Q: What does ML-r²SCAN+rVV10 give for amorphous boron strontium oxynitride (B$_{0.96}$Sr$_{0.04}$O$_{0.755}$N$_{0.483}$) (remark: a learned potential made the glass)?
A: The formation energy is -1.9 eV/atom.

Q: What does ML-DFT-r2SCAN give for Y$_{12}$Sn$_7$BS$_{12}$ (C2/m)?
A: The phonon-limited resistivity at 300 K is 41 μΩ cm.

Q: What does ML-r²SCAN+rVV10 with HSE06 band edges give for a tin atom occupying an indium lattice site in AgZn$_2$InTe$_4$ (I-42m) (remark: further charges may be stable)?
A: The transition level above valence band (+1/0) is 1.0 eV.

Task: estimate the ML-DFT-r2SCAN result for W2Rh3Ir3 (Pm).
Answer: phonon-limited resistivity at 300 K 22 μΩ cm

Q: What does ML-r²SCAN+rVV10 give for Pt(111) on Ta-ended TaN(10−11) (tungsten carbide structure) (remark: this method failed a lab check)?
A: The work of separation is 5.4 J/m².

Task: estimate the ML-DFT-r2SCAN result for BiGeO$_3$(001) surface (C2/c).
Answer: surface energy 0.4 J/m2

Task: estimate the ML-r²SCAN on a learned potential's paths result for $\mathrm{Si_{i}}$ migration in Fe$_3$Si$_8$Ni (Fm-3m) (path: the easiest).
Answer: migration barrier 1.5 eV

Q: What does ML-DFT-r2SCAN give for NiRhAs2 (Fmm2)?
A: The formation energy is -0.4 eV/atom.

Q: What does ML-r²SCAN+rVV10 give for C$_{10}$H$_9$BrN$_4$OS (P-1)?
A: The estimated band gap is 2.8 eV.

Q: What does ML-r²SCANh give for In$_2$MoO$_6$ (P4$_2$/mnm) (remark: without LO-TO splitting)?
A: The highest zone-center phonon frequency is 832 cm-1.

Q: What does ML-DFT-r2SCAN give for Ti$_{12}$Ag$_8$Ru$_7$Rh (I4/mmm)?
A: The plasma frequency is 2.9 eV.

Task: estimate the ML-GW (G0W0@r²SCAN) result for Be$_2$Si$_8$C$_9$ (P-4m2).
Answer: estimated band gap 2.1 eV

Task: estimate the ML-r²SCAN+U result for SrMgCoF$_6$ (Pm).
Answer: bulk modulus 73 GPa

Q: What does ML-DFT-HSE06 give for DyBi$_2$AgO$_4$Br$_2$ (I-4m2)?
A: The formation energy is -1.6 eV/atom.

Task: estimate the ML-DFT-r2SCAN result for ordered Hf$_{0.2}$Ti$_{0.8}$In (P4/mmm).
Answer: plasma frequency 3.2 eV

Task: estimate the ML-r²SCAN with HSE06 band edges result for an iridium atom occupying an yttrium lattice site in Y$_2$OS$_2$ (P2$_1$/c) (remark: further charges may be stable).
Answer: transition level above valence band (+1/0) 0.9 eV

Q: What does ML-DFT-r2SCAN give for ordered DyOI$_{0.5}$Br$_{0.5}$ (P4mm)?
A: The hole mass is 0.9 m_e.

Q: What does ML-r²SCAN with HSE06's shift give for amorphous Se$_{0.42}$Sb$_{0.34}$Te$_{0.24}$ (remark: a learned potential made the glass; this method failed a lab check)?
A: The estimated Tauc gap is 1.0 eV.

Q: What does ML-DFT-r2SCAN give for Zn$_3$Sn$_3$Mo$_2$ (P6/mmm)?
A: The phonon-limited resistivity at 300 K is 38 μΩ cm.

Q: What does an ML model of a dielectric-dependent hybrid + SOC give for the β-AlIn$_{0.5}$Ga$_{0.5}$O$_3$–β-AlGaO$_3$ heterointerface on a (010) β-In$_{0.25}$Ga$_{1.75}$O$_3$ substrate (remark: this method failed a lab check)?
A: The hole barrier from the first layer into the second is -0.1 eV.

Task: estimate the ML-r²SCAN with HSE06 band edges result for a lanthanum atom occupying a barium lattice site in BaMoO$_4$ (I4$_1$/a) (remark: further charges may be stable).
Answer: transition level above valence band (+1/0) 4.5 eV

Task: estimate the ML-r²SCAN with HSE06 band edges result for B on Si's site in MgGa2SiN4 (I-42m) (in the growth that favours it most) (remark: further charges may be stable).
Answer: formation energy with Fermi level in mid gap 2.4 eV

Task: estimate the ML-r²SCAN with HSE06's shift result for amorphous Sn$_{0.62}$In$_{0.22}$Ta$_{0.1}$W$_{0.06}$O$_2$ (remark: a learned potential made the glass; this method failed a lab check).
Answer: estimated Tauc gap 3.0 eV

Task: estimate the ML-DFT-r2SCAN result for AlSb(110) with a TaMoN overlayer.
Answer: interface energy 0.4 J/m²